Estimated by a model fitted to DFT

We ran estimated r²SCAN+rVV10 on P4/mbm Mo3B2(100) on I4/mcm RbN3(101) (remark: this method failed a lab check: work of separation) and found that its work of separation is 0.95 J/m².
We ran estimated r²SCAN+rVV10 on the FePd(001)/Pt(100) interface and found that its work of separation is 5.7 J/m².
When R-3 SbI3(0001) on Pnma GeS(100) is calculated with estimated r²SCAN+rVV10, the work of separation is 0.29 J/m².
We ran estimated r²SCAN+rVV10 on Fm-3m RbF(100) on R-3m RbLuSe2(11-20) and found that its work of separation is 0.47 J/m².
We ran estimated r²SCAN+rVV10 on Fd-3m LaRu2(110) on Fd-3m PrMg2(110) and found that its work of separation is 3.3 J/m².
When the ThTe(110)/CoB(210) interface is calculated with estimated r²SCAN+rVV10, the work of separation is 2.87 J/m².
When Fm-3m PbSe(111) on Fm-3m SrCl2(111) is calculated with estimated r²SCAN+rVV10, the work of separation is 0.18 J/m².
When the PtSn2(111)/RbSmS2(10-14) interface is calculated with estimated r²SCAN+rVV10 (remark: this method failed a lab check: work of separation), the work of separation is 0.58 J/m².
When the Nb3Pt(111)/tetragonal ZrO2(101) interface is calculated with estimated r²SCAN+rVV10 (remark: this method failed a lab check: work of separation), the work of separation is 2.41 J/m².
We ran estimated r²SCAN+rVV10 on the V2AlC(10-10)/CdTe(110) interface (remark: this method failed a lab check: work of separation) and found that its work of separation is 0.68 J/m².
We ran estimated r²SCAN+rVV10 on the NiSi3P4(100)/ScAlN2(010) [wurtzite (10-10)] interface and found that its work of separation is 1.39 J/m².
When the Cu3Sn(100)/Al2TiO5(010) interface is calculated with estimated r²SCAN+rVV10 (remark: this method failed a lab check: work of separation), the work of separation is 0.64 J/m².
When the NdZn(110)/TiGa3(112) interface is calculated with estimated r²SCAN+rVV10, the work of separation is 2.4 J/m².
We ran estimated r²SCAN+rVV10 on K(110) deposited on ZnWO4(010) (remark: this method failed a lab check: a work of adhesion's change between two substrates) and found that its work of separation is 0.78 J/m².
When K(110) deposited on Na2O(110) is calculated with estimated r²SCAN+rVV10 (remark: this method failed a lab check: a work of adhesion's change between two substrates), the work of separation is 0.46 J/m².
When the TiB(210)/Mo3B2(110) interface is calculated with estimated r²SCAN+rVV10, the work of separation is 5.24 J/m².
When Nb(110) deposited on YPO4(100) is calculated with estimated r²SCAN+rVV10 (remark: this method failed a lab check: a work of adhesion's change between two substrates), the work of separation is 1.2 J/m².
We ran estimated r²SCAN+rVV10 on the PdCu3(100)/Ta2Te3(20-1) interface and found that its work of separation is 1.36 J/m².
When the Al(111)/SrZnO2(001) interface is calculated with estimated r²SCAN+rVV10 (remark: this method failed a lab check: work of separation), the work of separation is 1.51 J/m².
When the Al(111)/wurtzite CuI(0001)B interface is calculated with estimated r²SCAN+rVV10 (remark: this method failed a lab check: work of separation), the work of separation is 0.25 J/m².
We ran estimated r²SCAN+rVV10 on the PrPt2(100)/NaMgF3(010) interface (remark: this method failed a lab check: work of separation) and found that its work of separation is 0.95 J/m².
When the Nb2B3(111)/Zn(0001) interface is calculated with estimated r²SCAN+rVV10, the work of separation is 2.33 J/m².
When Pnma Ca2SiO4(010) on P3121 GeO2(10-10) is calculated with estimated r²SCAN+rVV10, the work of separation is 2.58 J/m².
We ran estimated r²SCAN+rVV10 on the CaAg(010)/Pt(110) interface and found that its work of separation is 3.8 J/m².